Surrogate-model predictions

formula  case  functional  remark  result
ferroelectric orthorhombic HfO₂  Fe–F complex (Fe_Hf–Fᵢ)  estimated HSE06 hybrid DFT  -  pair binding energy for Fe_Hf²⁻ + Fᵢ⁻ -> (Fe_Hf-Fᵢ)³⁻ (positive means attraction) 0 eV
GaN  O–Cr complex (O_N–Crᵢ)  ML-estimated HSE06 hybrid DFT  -  pair binding energy for Fermi level at the conduction band minimum (positive means attraction) 0.37 eV
hexagonal La₂O₃  As–C complex (As_La–C_O)  ML-predicted HSE06 hybrid DFT  -  pair binding energy for As_La⁴⁻ + C_O²⁻ -> (As_La-C_O)⁶⁻ (positive means attraction) -0.15 eV
h-BN  Na–C complex (Na_B–Cᵢ)  ML-HSE06 hybrid DFT  shallow levels aren't counted  E_CBM - E(2+/+) 5.48 eV